Estimates for ideal, clean interfaces

* tetragonal SrGa4(101) on delafossite PtCoO2(01-12): ML-estimated r²SCAN+rVV10 work of separation 2.13 J m⁻²
* hexagonal SrAg5(0001) on L12 CuAu3(111): ML-estimated r²SCAN+rVV10 work of separation 2.31 J m⁻²
* tetragonal Pd4S(100) on hexagonal MoC(11-20): ML-estimated r²SCAN+rVV10 work of separation 4.4 J m⁻²
* monoclinic Ti8Se3(001) on fluorite ThO2(110): ML-estimated r²SCAN+rVV10 (remark: this method failed a lab check: work of separation) work of separation 1.26 J m⁻²